Machine-learning estimates, not calculations

Cmcm LaRh(010) on Fd-3m Si(110) | ML-r2SCAN+rVV10 (remark: this method failed a lab check: work of separation) | W$_{sep}$: 2.17 J m⁻²
trigonal ZrTe$_{2}$(0001)/orthorhombic RuP$_{2}$(001) stack | ML-r2SCAN+rVV10 (remark: this method failed a lab check: work of separation) | W$_{sep}$: 0.82 J m⁻²
hexagonal Ti$_{2}$InN(0001)/monoclinic Ta$_{2}$O$_{5}$(100) stack | ML-r2SCAN+rVV10 (remark: this method failed a lab check: work of separation) | W$_{sep}$: 3.14 J m⁻²
tetragonal In(110)/cubic NaI(110) stack | ML-r2SCAN+rVV10 (remark: this method failed a lab check: work of separation) | W$_{sep}$: 0.26 J m⁻²